orthorhombic GdAlO$_3$(100)/rock-salt MgO(100), fit 2 | ML-r²SCAN+rVV10 (remark: this method failed a lab check) | work of separation: 0.97 J/m²
orthorhombic Sc$_2$Se$_3$(001)/X$_1$-La$_2$SiO$_5$(010) | ML-r²SCAN+rVV10 (remark: this method failed a lab check) | work of separation: 1.01 J/m²
rock-salt NaH(100)/cubic TaN(100), fit 2 | ML-r²SCAN+rVV10 (remark: this method failed a lab check) | work of separation: 0.87 J/m²
R3c Ag3AsSe3(11-20) on I-4 ZnIn2Se4(001), fit 2 | ML-r²SCAN+rVV10 (remark: this method failed a lab check) | work of separation: 0.72 J/m²
tetragonal SrS$_2$(001)/tetragonal BPO$_4$(100) | ML-r²SCAN+rVV10 (remark: this method failed a lab check) | work of separation: 0.58 J/m²
Ruddlesden-Popper Ba$_2$ZrS$_4$(001)/rhombohedral B$_6$As(01$\bar{1}$2) | ML-r²SCAN+rVV10 (remark: this method failed a lab check) | work of separation: 1.30 J/m²
4H SiC(0001)A on R-3m KTbS2(0001), fit 2 | ML-r²SCAN+rVV10 (remark: this method failed a lab check) | work of separation: 0.36 J/m²
P-3m1 Sb2Te(0001) on Fm-3m ThO2(111) | ML-r²SCAN+rVV10 (remark: this method failed a lab check) | work of separation: 0.37 J/m²
Fm-3m Na2Se(110) on P63/mmc GaSe(0001) | ML-r²SCAN+rVV10 (remark: this method failed a lab check) | work of separation: 0.23 J/m²
rhombohedral Ni$_3$S$_2$(10$\bar{1}$1)/Ta$_2$GaGe(0001) [P6$_3$/mmc] | ML-r²SCAN+rVV10 (remark: this method failed a lab check) | work of separation: 3.52 J/m²
monoclinic Ni$_3$Sn$_4$(100)/cubic Si(111), fit 4 | ML-r²SCAN+rVV10 (remark: this method failed a lab check) | work of separation: 2.86 J/m²
Fm-3m Ag(111) on P-62m CaAgP(10-10) | ML-r²SCAN+rVV10 (remark: this method failed a lab check) | work of separation: 1.74 J/m²